Properties predicted by machine learning for materials that may not exist (not first-principles results)

[ML-r2SCAN+U] K2BaCl5·H2O [Pnma]: effective mass of electrons = 4.9 mₑ
[ML-r²SCAN] CdSeO4·H2O [P21/c]: effective mass of electrons = 0.45 mₑ
[ML-r²SCAN] Li2Ca4Cr4Te2O21 [Fd-3m]: effective mass of electrons = 8.3 mₑ
[ML-r²SCAN] Ba2SrO2(O2) [P4/nmm]: effective mass of electrons = 0.72 mₑ
[ML-r2SCAN+rVV10] Fr2TlScCl6 [Fm-3m]: effective mass of electrons = 3.2 mₑ
[ML-r2SCAN+rVV10] CdGe3Br8 [R-3m]: effective mass of electrons = 0.44 mₑ
[ML-r²SCAN] NaNbSeS [P63mc]: effective mass of electrons = 0.61 mₑ
[ML-r²SCAN] Na2AlGaSn2O8 [Pnma]: effective mass of electrons = 0.35 mₑ
[ML-r²SCAN] KRb2BeH5 [I4/mcm]: effective mass of electrons = 0.76 mₑ
[ML-r2SCAN+rVV10, without spin-orbit coupling, over all directions] Ba3ScP3 [Pnma]: effective mass of electrons = 0.90 mₑ
[ML-r²SCAN] K5NaCeNpTe6 [P21/m]: effective mass of electrons = 16.6 mₑ
[ML-r2SCAN+rVV10] Cs3Pb2NpS6 [C2/m]: effective mass of electrons = 10.5 mₑ